Estimates from a network trained on simulations for known or invented materials (not simulated directly)

monoclinic DyTlSiGeAs₂S₇ (space group P2₁, no. 4) was studied in ML-r2SCAN+rVV10, where its effective mass (holes) equals 1.71 m_e.
Rb2KAgF6 (space group P21) was studied in ML-r²SCAN, where its optical dielectric constant equals 2.47.
Within an ML model of the study of a defect (r2SCAN, against HSE06's band edges, with one trapped carrier's self-interaction removed), interstitial Cl in TiSnO4 (space group Cmmm) (remark: further charges may be stable) is found to have a defect formation energy for a midgap Fermi level, minimized over the allowed atomic chemical potentials of 6.30 eV.
ML SnSe on a Ti₃C₂Cl₂ electrode was studied in ML-r2SCAN+rVV10 with HSE06 band edges (remark: this method failed a lab check), where its n-type barrier height equals 1.31 eV.
Within ML-r²SCAN, triclinic ordered BeGe₀.₅Si₀.₅N₂ (space group P1, no. 1) (remark: without LO-TO splitting) is found to have a maximum zone-center phonon frequency (no LO-TO splitting) of 914 cm^-1.
Within ML-r²SCAN, rhombohedral Zn₃Au₂Al₇ (space group R-3m, no. 166) is found to have a predicted band gap of 0.00 eV.
Within ML-r2SCAN+U, the (001) monoclinic IrSi₇O₁₆ surface (space group C2, no. 5) is found to have a surface energy γ of 1.36 J/m2.
P63/mmc LaSeF(0001) on P63/mmc WSe2(0001), fit 2 was studied in ML-r2SCAN+rVV10 with HSE06 band edges, where its VBO (LaSeF relative to WSe₂) equals 0.35 eV.